Estimated by a model fitted to DFT

Hf0.5Zr0.5O2 in hafnia's polar orthorhombic form, with Hf and Zr in alternate (001) planes, N_O-Si_Zr complex / ML-estimated HSE06 (remark: shallow levels aren't counted) / depth of the +2/+1 level below the CBM 3.35 eV